Estimates from a network trained on simulations for real and hypothetical materials:

Compound	Symmetry	Case	Method	Remark	(1+/0) level's depth below the conduction band minimum [eV]
RuKRb2F6	C2/m	Rb_i center	ML-DFT-HSE06	further charges may be stable	0.80
MgZnSe2	P3m1	Sm on Mg's site	ML-DD-RSH-CAM	further charges may be stable; 4f levels left out	0.19